Machine-learning estimates, not calculations

According to ML-predicted r2SCAN+rVV10, the Th(111)/V6Si5(011) interface has a work of separation of 2.97 J m⁻².